Machine-learning estimates, not calculations

| formula | functional | remark | work of separation W_sep [J/m²] |
|---|---|---|---|
| Tl (0001) deposited on Sc-terminated ScB2 (11−21) | surrogate r2SCAN+rVV10 | this method has passed no lab check, and failed one on pairs that react | 1.3 |
| MgB2 (10-11)/BaSe (100) | surrogate r2SCAN+rVV10 | this method failed a lab check: work of separation | 0.66 |
| Ni3Si (110)/SnO2 (110) | surrogate r2SCAN+rVV10 | this method failed a lab check: work of separation | 2.14 |
| MnIr (112)/PtGe2 (101) | surrogate r2SCAN+rVV10 | - | 3.18 |